{"formula": "AlxGa1−xAs (x = 0.75)/In0.25Ga0.75As0.75P0.25 heterostructure, coherently strained to (110)-oriented GaAs", "xc": "ML-HSE06 + spin-orbit coupling", "remark": "this method failed a lab check", "Ec(In0.25Ga0.75As0.75P0.25) - Ec(Al0.75Ga0.25As) [eV]": -0.30}
{"formula": "AlxGa1−xAs (x = 0.3125)/InP heterostructure, coherently strained to (001)-oriented GaAs", "xc": "ML-HSE06 + spin-orbit coupling", "remark": "this method failed a lab check", "Ec(InP) - Ec(Al0.3125Ga0.6875As) [eV]": -0.40}
{"formula": "InxAl1−xAs (x = 0.125)/GaAs heterostructure, coherently strained to (110)-oriented Ge", "xc": "ML-HSE06 + spin-orbit coupling", "remark": "this method failed a lab check", "Ec(GaAs) - Ec(In0.125Al0.875As) [eV]": -0.09}
{"formula": "InAs/InxAl1−xSb (x = 0.5625) heterostructure, coherently strained to (001)-oriented Al0.5625Ga0.4375Sb", "xc": "ML-HSE06 + spin-orbit coupling", "remark": "this method failed a lab check", "Ec(In0.5625Al0.4375Sb) - Ec(InAs) [eV]": 1.27}
{"formula": "ZnxCd1−xSe (x = 0.4375)/In0.5Ga0.5As0.875Sb0.125 heterostructure, coherently strained to (001)-oriented MgS0.8125Te0.1875", "xc": "ML-HSE06 + spin-orbit coupling", "remark": "this method failed a lab check", "Ec(In0.5Ga0.5As0.875Sb0.125) - Ec(Zn0.4375Cd0.5625Se) [eV]": -0.12}
{"formula": "MgSe1−xTex (x = 0.375)/HgxMg1−xSe (x = 0.0625) heterostructure, coherently strained to (001)-oriented MgS0.5Se0.5", "xc": "ML-HSE06 + spin-orbit coupling", "remark": "this method failed a lab check", "Ec(Hg0.0625Mg0.9375Se) - Ec(MgSe0.625Te0.375) [eV]": -0.44}
{"formula": "InxGa1−xSb (x = 0.1875)/InxAl1−xAs (x = 0.9375) heterostructure, coherently strained to (110)-oriented GaP0.25Sb0.75", "xc": "ML-HSE06 + spin-orbit coupling", "remark": "this method failed a lab check", "Ec(In0.9375Al0.0625As) - Ec(In0.1875Ga0.8125Sb) [eV]": -0.67}
{"formula": "Si0.71875Ge0.28125/Si0.5Ge0.375Sn0.125 on Si0.84375Ge0.15625(001)", "xc": "ML-HSE06 + spin-orbit coupling", "remark": "this method failed a lab check", "Ec(Si0.5Ge0.375Sn0.125) - Ec(Si0.71875Ge0.28125) [eV]": 0.01}
{"formula": "AlxGa1−xAs (x = 0.375)/InxAl1−xP (x = 0.375) heterostructure, coherently strained to (110)-oriented Ge", "xc": "ML-HSE06 + spin-orbit coupling", "remark": "this method failed a lab check", "Ec(In0.375Al0.625P) - Ec(Al0.375Ga0.625As) [eV]": -0.23}
{"formula": "GaSb/In0.1875Al0.25Ga0.5625Sb heterostructure, coherently strained to (001)-oriented Al0.4375Ga0.5625Sb", "xc": "ML-HSE06 + spin-orbit coupling", "remark": "this method failed a lab check", "Ec(In0.1875Al0.25Ga0.5625Sb) - Ec(GaSb) [eV]": 0.18}
{"formula": "In0.875Al0.125P/InAs0.3125P0.6875 on Al0.125Ga0.875As(001)", "xc": "ML-HSE06 + spin-orbit coupling", "remark": "this method failed a lab check", "Ec(InAs0.3125P0.6875) - Ec(In0.875Al0.125P) [eV]": -0.32}
{"formula": "In0.125Ga0.875As/ZnS0.4375Te0.5625 on GaAs(110)", "xc": "ML-HSE06 + spin-orbit coupling", "remark": "this method failed a lab check", "Ec(ZnS0.4375Te0.5625) - Ec(In0.125Ga0.875As) [eV]": 0.56}
{"formula": "InxGa1−xAs (x = 0.125)/InxAl1−xP (x = 0.3125) heterostructure, coherently strained to (001)-oriented GaSb", "xc": "ML-HSE06 + spin-orbit coupling", "remark": "this method failed a lab check", "Ec(In0.3125Al0.6875P) - Ec(In0.125Ga0.875As) [eV]": 0.54}
{"formula": "Si1−xGex (x = 0.625)/Si heterostructure, coherently strained to (001)-oriented Si0.375Ge0.625", "xc": "ML-HSE06 + spin-orbit coupling", "remark": "this method failed a lab check", "Ec(Si) - Ec(Si0.375Ge0.625) [eV]": -0.57}
{"formula": "Hg0.0625Mg0.9375Te/In0.9375Al0.0625Sb on CdTe(001)", "xc": "ML-HSE06 + spin-orbit coupling", "remark": "this method failed a lab check", "Ec(In0.9375Al0.0625Sb) - Ec(Hg0.0625Mg0.9375Te) [eV]": -1.13}
{"formula": "AlP1−xSbx (x = 0.5625)/AlAs1−xPx (x = 0.1875) heterostructure, coherently strained to (001)-oriented CdTe", "xc": "ML-HSE06 + spin-orbit coupling", "remark": "this method failed a lab check", "Ec(AlAs0.8125P0.1875) - Ec(AlP0.4375Sb0.5625) [eV]": -0.18}
{"formula": "AlP/AlxGa1−xAs (x = 0.1875) heterostructure, coherently strained to (001)-oriented InAs", "xc": "ML-HSE06 + spin-orbit coupling", "remark": "this method failed a lab check", "Ec(Al0.1875Ga0.8125As) - Ec(AlP) [eV]": -0.02}
{"formula": "InxGa1−xSb (x = 0.5)/MgS heterostructure, coherently strained to (001)-oriented Al0.5Ga0.5Sb", "xc": "ML-HSE06 + spin-orbit coupling", "remark": "this method failed a lab check", "Ec(MgS) - Ec(In0.5Ga0.5Sb) [eV]": 0.54}
{"formula": "Ge/In0.5625Al0.4375As0.75Sb0.25 on In0.5Ga0.5As(001)", "xc": "ML-HSE06 + spin-orbit coupling", "remark": "this method failed a lab check", "Ec(In0.5625Al0.4375As0.75Sb0.25) - Ec(Ge) [eV]": 0.30}
{"formula": "InxGa1−xAs (x = 0.375)/ZnSe heterostructure, coherently strained to (001)-oriented GaAs", "xc": "ML-HSE06 + spin-orbit coupling", "remark": "this method failed a lab check", "Ec(ZnSe) - Ec(In0.375Ga0.625As) [eV]": 0.46}
{"formula": "In0.0625Al0.5Ga0.4375As/InxGa1−xP (x = 0.9375) heterostructure, coherently strained to (001)-oriented InP", "xc": "ML-HSE06 + spin-orbit coupling", "remark": "this method failed a lab check", "Ec(In0.9375Ga0.0625P) - Ec(In0.0625Al0.5Ga0.4375As) [eV]": -0.38}
{"formula": "GaAs1−xPx (x = 0.875)/AlP heterostructure, coherently strained to (110)-oriented GaAs", "xc": "ML-HSE06 + spin-orbit coupling", "remark": "this method failed a lab check", "Ec(AlP) - Ec(GaAs0.125P0.875) [eV]": -0.34}
{"formula": "In0.3125Ga0.6875Sb/Al0.375Ga0.625Sb on InP(001)", "xc": "ML-HSE06 + spin-orbit coupling", "remark": "this method failed a lab check", "Ec(Al0.375Ga0.625Sb) - Ec(In0.3125Ga0.6875Sb) [eV]": 0.22}
{"formula": "InxAl1−xP (x = 0.25)/Al0.3125Ga0.6875As0.875P0.125 heterostructure, coherently strained to (001)-oriented GaAs", "xc": "ML-HSE06 + spin-orbit coupling", "remark": "this method failed a lab check", "Ec(Al0.3125Ga0.6875As0.875P0.125) - Ec(In0.25Al0.75P) [eV]": 0.38}
{"formula": "InxAl1−xAs (x = 0.875)/In0.5625Al0.3125Ga0.125As0.8125Sb0.1875 heterostructure, coherently strained to (001)-oriented InP", "xc": "ML-HSE06 + spin-orbit coupling", "remark": "this method failed a lab check", "Ec(In0.5625Al0.3125Ga0.125As0.8125Sb0.1875) - Ec(In0.875Al0.125As) [eV]": 0.32}
{"formula": "InAs1−xPx (x = 0.375)/AlAs1−xSbx (x = 0.375) heterostructure, coherently strained to (110)-oriented InP", "xc": "ML-HSE06 + spin-orbit coupling", "remark": "this method failed a lab check", "Ec(AlAs0.625Sb0.375) - Ec(InAs0.625P0.375) [eV]": 0.80}
{"formula": "ZnS1−xTex (x = 0.3125)/ZnSe1−xTex (x = 0.125) heterostructure, coherently strained to (001)-oriented ZnSe", "xc": "ML-HSE06 + spin-orbit coupling", "remark": "this method failed a lab check", "Ec(ZnSe0.875Te0.125) - Ec(ZnS0.6875Te0.3125) [eV]": -0.06}
{"formula": "GaAs1−xPx (x = 0.6875)/AlAs1−xPx (x = 0.875) heterostructure, coherently strained to (001)-oriented GaP", "xc": "ML-HSE06 + spin-orbit coupling", "remark": "this method failed a lab check", "Ec(AlAs0.125P0.875) - Ec(GaAs0.3125P0.6875) [eV]": -0.61}
{"formula": "AlAs0.0625Sb0.9375/In0.9375Al0.0625P on In0.875Ga0.125P(001)", "xc": "ML-HSE06 + spin-orbit coupling", "remark": "this method failed a lab check", "Ec(In0.9375Al0.0625P) - Ec(AlAs0.0625Sb0.9375) [eV]": -0.40}
{"formula": "Al0.8125Ga0.1875As0.4375P0.5625/In0.0625Ga0.9375As0.1875P0.8125 on GaAs(001)", "xc": "ML-HSE06 + spin-orbit coupling", "remark": "this method failed a lab check", "Ec(In0.0625Ga0.9375As0.1875P0.8125) - Ec(Al0.8125Ga0.1875As0.4375P0.5625) [eV]": 0.22}
{"formula": "Al0.625Ga0.375As0.875P0.125/In0.25Ga0.75As0.75P0.25 heterostructure, coherently strained to (110)-oriented GaAs", "xc": "ML-HSE06 + spin-orbit coupling", "remark": "this method failed a lab check", "Ec(In0.25Ga0.75As0.75P0.25) - Ec(Al0.625Ga0.375As0.875P0.125) [eV]": -0.33}
{"formula": "MgS1−xSex (x = 0.5625)/AlAs heterostructure, coherently strained to (001)-oriented GaSb", "xc": "ML-HSE06 + spin-orbit coupling", "remark": "this method failed a lab check", "Ec(AlAs) - Ec(MgS0.4375Se0.5625) [eV]": -0.39}